Machine-learning estimates, not calculations

* monoclinic InGaZnO4 [P2/m], Na_In-Be_In pair, an ordered alloy: surrogate HSE06 complex binding energy (Fermi energy at the conduction band edge, > 0 is attractive) -0.54 eV